A fitted model's guesses for real and hypothetical materials (not calculations)

ML-HSE06 predicts that SrMnGe(PO4)3 [Cc] has an electronic permittivity of 2.95.

ML-HSE06+SOC gives Al0.3125Ga0.6875As0.6875P0.3125/Zn0.5625Cd0.4375S0.6875Se0.3125 on Ge(110) (remark: this method failed a lab check) a hole barrier from the first layer into the second of 1.06 eV.

ML-r2SCAN+rVV10 predicts that Sr3Hf6Ta6Ag3C4 [I4/mmm, #139] has a plasma frequency of 2.89 eV.

ML-r2SCAN predicts that a neutral Al vacancy in Al5Pd2 [C2/c] (Al-rich) has a formation energy of 1.11 eV.

ML-r2SCAN+rVV10 predicts that the neutral Zn vacancy (VZn) in Li16Zn8Al16Se39 [P1, #1] (Zn-rich conditions) has a formation energy of 0.73 eV.

ML-HSE06+SOC predicts that an In0.25Ga0.75As0.625Sb0.375/GaAsSb (Sb content 50%) heterostructure, (110) orientation, at the in-plane lattice constant of InAs (remark: this method failed a lab check) has an electron barrier from the first layer into the second of 0.13 eV.

ML-r2SCAN+rVV10 gives a K(110) coating on ZnWO4(010) (wolframite type) (remark: this method failed a lab check) a work of separation of 0.76 J/m².

ML-r2SCAN with HSE06 band edges predicts that a film of PtIn2 on InP(110) (remark: this method failed a lab check) has an electron barrier of 0.45 eV.